Machine-learning estimates, not calculations

m-hafnium oxide, complex formed by a P-for-O substitution and an Y-for-Hf substitution by estimated HSE (remark: shallow levels aren't counted) → transition level (6+/4+) above Ev 1.36 eV
alpha-quartz silica, complex formed by a Sn-for-Si substitution and a Zn-for-Si substitution by ML-estimated HSE (remark: shallow levels aren't counted) → acceptor level (0/1-) above Ev 2.03 eV
4H-SiC (P63mc), S on C's site next to Ta on C's site by ML-estimated HSE (remark: shallow levels aren't counted) → donor level (1+/0) above Ev 2.85 eV
cubic scandium oxide, complex formed by antisite O on the Sc sublattice and a P-for-Sc substitution by surrogate HSE (remark: shallow levels aren't counted) → transition level (1+/1-) above Ev 3.58 eV